Estimates for ideal, clean interfaces

According to surrogate r²SCAN+rVV10, P63/mmc Zr2InN(0001) on C2/c BiO2(100) (remark: this method failed a lab check: work of separation) has a work of separation of 7.32 J m-2.
According to surrogate r²SCAN+rVV10, the Zr(0001)–B-terminated YB₂(0001) (aluminium diboride type) interface (remark: this method has passed no lab check, and failed one on pairs that react) has a work of separation of 7.59 J m-2.
According to surrogate r²SCAN+rVV10, cubic Ge(100) grown on tetragonal ZnSnAs₂(110) has a work of separation of 1.26 J m-2.
According to surrogate r²SCAN+rVV10, P-6m2 LiPd(0001) on Im-3m Nb(111) has a work of separation of 3.63 J m-2.